{"formula": "PtBi on β-Ga2O3(100)", "xc": "ML-r2SCAN meta-GGA", "interface energy per unit area [J m⁻²]": 1.1}